Properties predicted by machine learning for known or invented materials

Calculations on the (11-3) facet of silver aluminum selenide (Ag<sub>3</sub>AlSe<sub>3</sub>) (P2<sub>1</sub>/c, #14) with ML-r2SCAN+rVV10 yield an ionization potential of 5.67 eV. Calculations on Rb<sub>2</sub>CuSi<sub>4</sub>O<sub>10</sub> (P-1, #2) with ML-r2SCAN meta-GGA yield an electron effective mass of 33 m_e. Calculations on YbYS3 (Cmcm) with ML-r2SCAN and r2SCAN+rVV10 yield a static dielectric constant of 18.5. Calculations on Sc(0001) on Mo-terminated rhombohedral MoB2-structured MoB<sub>2</sub>(0001) with ML-r2SCAN+rVV10 (remark: this method failed a lab check) yield a work of separation of 4.10 J/m². Calculations on Mo(110) (Im-3m) on SrS(100) (Fm-3m) with ML-r2SCAN+rVV10 (remark: this method failed a lab check) yield a work of separation of 1.13 J/m². With ML-r2SCAN meta-GGA, we obtain for amorphous As74Y26 oxide (remark: a learned potential made the glass) a formation energy of -2.31 eV/atom. With ML-r2SCAN+U, we obtain for ZnSc2CrO6 (Pmc21) an electron effective mass of 7.4 m_e. With an ML model of a dielectric-dependent hybrid + spin-orbit coupling, we obtain for Ba0.5Pb0.5HfO3/SrZr0.75Hf0.25O3 on LaAl0.5Y0.5O3(001) (remark: this method failed a lab check) an electron barrier from the first layer into the second of 1.10 eV. Calculations on cadmium chloride (P-3m1, #164) (temperature: 300) with ML-r2SCAN+rVV10 yield a mean lattice thermal conductivity with one isotope of each element at 300 K by the Boltzmann equation in r2SCAN of 2.84 W/(m K). With ML-r2SCAN+U, we obtain for CuCdMn2O6 (Pnnm) a hole mass of 3.5 m_e. Calculations on Ag<sub>24</sub>OS<sub>7</sub>Cl<sub>8</sub> (R3, #146) with ML-evGW0 yield a predicted band gap of 1.67 eV. With ML-r2SCAN meta-GGA, we obtain for PuTe (R-3m) a plasma frequency of 0.82 eV. With ML-r2SCAN meta-GGA, we obtain for the (301) facet of Ti-Cu compound Ti<sub>2</sub>Cu<sub>3</sub> (I4/mmm, #139) a surface energy of 2.07 J/m2. With ML-HSE06 hybrid DFT, we obtain for Ba<sub>3</sub>Mn<sub>3</sub>C<sub>2</sub>N<sub>4</sub>O<sub>18</sub> (P1, #1) a predicted band gap of 3.32 eV. Calculations on Y<sub>3</sub>Te<sub>2</sub>Se (Immm, #71) with ML-r2SCAN meta-GGA yield a resistivity at 300 K of 58 μΩ cm. With ML-r2SCANh, we obtain for scandium silver indium sulfide (Sc<sub>3</sub>AgIn<sub>2</sub>S<sub>8</sub>) (I-42d, #122) a formation energy of -1.48 eV/atom. With ML-r2SCAN meta-GGA, we obtain for SrVO<sub>2</sub>(PaO<sub>4</sub>) (P2<sub>1</sub>/c, #14) (T = 300 K) an isotopically pure lattice thermal conductivity of 1.71 W/(m K). Calculations on the In<sub>0.5625</sub>Al<sub>0.3125</sub>Ga<sub>0.125</sub>As/In<sub>0.125</sub>Ga<sub>0.875</sub>As<sub>0.4375</sub>Sb<sub>0.5625</sub> interface on a (001) InP substrate with ML-HSE06 + spin-orbit coupling (remark: this method failed a lab check) yield an electron barrier from the first layer into the second of 0.17 eV. Calculations on the SnS monolayer/Mo(110) interface with ML-r2SCAN+rVV10 yield a unrelaxed work of separation of 3.93 J/m². With ML-r2SCAN+rVV10, we obtain for ZrTe<sub>5</sub>(010) (Cmcm) on Ca<sub>3</sub>WO<sub>6</sub>(001) (P2<sub>1</sub>/c) (remark: this method failed a lab check) a work of separation of 0.39 J/m². With ML-r2SCAN meta-GGA, we obtain for La3NiIn5 (P-62m) a predicted band gap of 0.00 eV. Calculations on Na<sub>8</sub>H<sub>5</sub>F<sub>3</sub> (R-3m, #166) with ML-r2SCAN+rVV10 yield a formation energy of -1.27 eV/atom. Calculations on the Li-Lu-Ni-Sn compound LiLuNiSn (F-43m, #216) with ML-r2SCAN meta-GGA (remark: without LO-TO splitting) yield a highest zone-center phonon of 319 cm-1. With ML-r2SCAN meta-GGA, we obtain for potassium zirconium niobium carbide (K<sub>4</sub>Zr<sub>7</sub>NbC<sub>2</sub>) (F-43m, #216) a shear modulus of 18.2 GPa.